Estimates for ideal, clean interfaces

estimated r²SCAN+rVV10 predicts that a film of Ti2InN (0001) on TiAl3 (001) has a work of separation of 4.59 J/m². estimated r²SCAN+rVV10 predicts that a film of Hf3Ge2 (111) on YGe3 (010) has a work of separation of 3.19 J/m². estimated r²SCAN+rVV10 predicts that I4/mcm Zr2Si(001) on P42/mnm V8N(100) has a work of separation of 4.33 J/m². estimated r²SCAN+rVV10 predicts that a film of Mo2C (101) on NbSe2 (0001) has a work of separation of 2.39 J/m².